{"formula": "amorphous 53.4HfO₂–33WO₃–9.7Ta₂O₅–4Al₂O₃ (mol%)", "xc": "ML-r2SCAN+rVV10", "remark": "a learned potential made the glass", "ΔE_form [eV/atom]": -3.03}
{"formula": "La6Sb4O12Te3", "sg": "Fd-3m", "case": "interstitial H", "xc": "ML-HSE06", "remark": "further charges may be stable", "(+1/0) defect level above the top of the valence band [eV]": 0.60}
{"formula": "Mg₂GeS₄", "sg": "I4/mmm", "case": "Ge interstitial (Geᵢ)", "xc": "ML-DD-RSH-CAM", "remark": "further charges may be stable", "(0/-1) defect level above the top of the valence band [eV]": 1.97}
{"formula": "Li₂S₂", "sg": "P6̄2m", "case": "P atom occupying a S lattice site (PS)", "xc": "ML-r2SCAN with HSE06 band edges", "remark": "further charges may be stable", "(+1/0) defect level above the top of the valence band [eV]": 0.34}
{"formula": "Ba3YZn12Cd2Pd3", "sg": "Cmcm", "xc": "ML-r2SCAN", "ΔH_f [eV/atom]": -0.36}
{"formula": "Ti₂SeO₆(001) surface", "sg": "C2", "xc": "ML-r2SCAN+rVV10", "IP [eV]": 6.90}
{"formula": "SrMn(PO4)2", "sg": "C2/m", "xc": "ML-r2SCAN+U", "conduction-band effective mass [mₑ]": 14.4}
{"formula": "Sr₂ScAlS₅", "sg": "Cmc2₁", "case": "La atom occupying an Al lattice site (LaAl)", "xc": "ML-r2SCAN with HSE06 band edges", "remark": "further charges may be stable", "(+1/0) defect level above the top of the valence band [eV]": 0.38}
{"formula": "BaMoO₄(010) surface", "sg": "P2/c", "case": "from the bulk band edges", "xc": "ML-HSE06", "IP [eV]": 7.71}
{"formula": "Gd₂Ti₂O₇(100) covered by Sr₃V₂O₈(0001)", "xc": "ML-r2SCAN+rVV10 with HSE06 band edges", "remark": "4f levels left out", "valence band offset of Sr₃V₂O₈ with respect to Gd₂Ti₂O₇ [eV]": -0.35}
{"formula": "ordered In₀.₇₅Al₀.₂₅Sb", "sg": "I4̄2m", "case": "Sn atom occupying an In lattice site (SnIn), defect formation energy minimized over growth conditions", "xc": "ML-r2SCAN+rVV10 with HSE06 band edges", "remark": "further charges may be stable", "midgap formation energy [eV]": 0.21}
{"formula": "NiAs on c-BN(001)", "xc": "ML-r2SCAN", "specific interface energy γ_i [J/m^2]": 4.63}
{"formula": "AgIn₂AsSe₂", "sg": "I4̄m2", "xc": "ML-r2SCAN", "ΔH_f [eV/atom]": -0.47}
{"formula": "Ga₅Ge₂(111) surface", "sg": "Pnma", "xc": "ML-r2SCAN", "γ_surf [J/m^2]": 0.64}
{"formula": "Zr4MoO8", "sg": "P1", "xc": "ML-r2SCAN+U", "modulus of rigidity (G) [GPa]": 81}
{"formula": "amorphous Se51Y28La21 oxide", "xc": "an ML model of a learned potential", "specific mass [g cm⁻³]": 4.61}
{"formula": "MgGaB₆", "sg": "Cmce", "xc": "ML-DD-RSH-CAM with spin-orbit coupling", "predicted VBM–CBM gap [eV]": 1.60}
{"formula": "ScPa₂TaN₆", "sg": "P2₁/c", "xc": "ML-r2SCAN", "modulus of rigidity (G) [GPa]": 115}
{"formula": "amorphous Si65Ca35 oxynitride with 41% N", "xc": "ML-r2SCAN+rVV10", "remark": "a learned potential made the glass", "elastic modulus (E) [GPa]": 109}
{"formula": "amorphous Si₀.₆Sc₀.₃₄Ti₀.₀₆O₁.₁₇₇N₀.₄₃₅", "xc": "an ML model of a learned potential", "specific mass [g cm⁻³]": 3.01}
{"formula": "RbO(011) covered by ThOTe(001)", "xc": "ML-r2SCAN+rVV10 with HSE06 band edges", "valence band offset of ThOTe with respect to RbO [eV]": -0.19}
{"formula": "amorphous 83.1SiO₂-9.3Ta₂O₅-7.7ZrO₂ (mol%)", "xc": "ML-r2SCAN+rVV10", "remark": "a learned potential made the glass", "ΔE_form [eV/atom]": -3.01}
{"formula": "RaCo₄PbF₁₂(101̄9) surface", "sg": "P3m1", "case": "from the bulk band edges", "xc": "ML-HSE06", "IP [eV]": 6.99}
{"formula": "AlCs₂Rh", "sg": "Fm3̄m", "xc": "ML-PBEsol", "ΔH_f [eV/atom]": 0.01}